* β-Al1.5In0.25Ga0.25O3/β-AlIn0.25Ga0.75O3 on β-AlIn0.25Ga0.75O3(−201): an ML model of a dielectric-dependent hybrid+SOC (remark: this method failed a lab check) VBM of β-Al₁.₅In₀.₂₅Ga₀.₂₅O₃ relative to β-AlIn₀.₂₅Ga₀.₇₅O₃ -0.1 eV
* monoclinic gallium sulfide (Ga₂S₃) (No. 9), for T = 300 K: ML-r²SCAN+rVV10 phonon thermal conductivity of the isotopically pure crystal 9 W/m-K
* Ni(111) [Fm3̄m] on top of RbDyO₂(0001) [R3̄m]: ML-r²SCAN+rVV10 (remark: this method failed a lab check) interfacial work of separation 0.5 J m⁻²
* Tl2Zn2Ge2AuO10 (P-1): ML-r2SCAN ε(0) 12
* amorphous ScYO3 on 4H-SiC: ML-r²SCAN with hybrid band edges (remark: a learned potential made the glass; this method failed a lab check) CBM of ScYO₃ relative to 4H-SiC 0.3 eV
* non-crystalline Se-Si-In (21 at.% Si and 11 at.% In, balance Se): ML-r²SCAN+rVV10 (remark: a learned potential made the glass) ΔE_form -0.4 eV atom⁻¹
* monoclinic H₁₄C₁₄N₂ClO₆ (No. 14): ML-r²SCAN+rVV10 hole mass 11 mₑ
* P31c Ge3N4(10-10) on Fm-3m BaF2(111): ML-r²SCAN+rVV10 with HSE06 band edges VBM of Ge₃N₄ relative to BaF₂ 3.7 eV